Rough figures, taken from calculations and perturbed at random.

The approximate hybrid DFT (HSE06) number for the pair binding energy (neutral defects, energy released on pairing) of a substitutional P impurity at the Si site complexed with a substitutional C impurity at the Si site in alpha-quartz SiO2 (P3221) is 1.60 eV.
Turning to a substitutional Si impurity at the In site complexed with a substitutional Si impurity at the In site in CuAu-I ordered GaInAs2 (P-4m2, an ordered alloy), the approximate hybrid DFT (HSE06) pair binding energy (neutral defects, energy released on pairing) amounts to about -0.21 eV.
The short answer is that the approximate hybrid DFT (HSE06) pair binding energy (neutral defects, energy released on pairing) for F in an interstitial position complexed with a substitutional S dopant in Si is 2.1 eV.
At the approximate hybrid DFT (HSE06) level, the pair binding energy (neutral defects, energy released on pairing) for a substitutional Si impurity at the In site complexed with a substitutional Mg impurity at the In site in InP is about 2.47 eV.
The predicted pair binding energy (neutral defects, energy released on pairing) for an In vacancy complexed with a substitutional Sn impurity at the In site in ZnGaInO4 (P2/m, an ordered alloy) (remark: the host may rearrange around v_In(0)), using approximate hybrid DFT (HSE06), is 1.85 eV.
The table lists the approximate hybrid DFT (HSE06) pair binding energy (neutral defects, energy released on pairing) for a substitutional Sb dopant complexed with a substitutional C dopant in Si as about 0.0 eV.
At the approximate hybrid DFT (HSE06) level, the pair binding energy (neutral defects, energy released on pairing) for Fe in an interstitial position complexed with a substitutional Ga dopant in Si is 0.9 eV.
When H in an interstitial position complexed with an O vacancy in anatase (TiO2) (remark: the atom fills the vacancy) is treated with approximate hybrid DFT (HSE06), the pair binding energy (neutral defects, energy released on pairing) is about 0.43 eV.
The predicted pair binding energy (neutral defects, energy released on pairing) for a substitutional Zr impurity at the Hf site complexed with a substitutional Y impurity at the Hf site in HfO2 (Pca21), using approximate hybrid DFT (HSE06), is 0.01 eV.
For a substitutional B dopant complexed with a substitutional Au dopant in Si, approximate hybrid DFT (HSE06) gives the pair binding energy (neutral defects, energy released on pairing) as about 0.4 eV.
With the approximate hybrid DFT (HSE06) functional, the pair binding energy (neutral defects, energy released on pairing) for a Zr vacancy complexed with a substitutional W impurity at the Hf site in ZrHfO4 (Pc, an ordered alloy) (remark: v_Zr(0) can rearrange into a lower defect; the host may rearrange around v_Zr(0); v_Zr can rearrange into a lower defect; a level of W_Hf–v_Zr may be missing) works out to 4.22 eV.
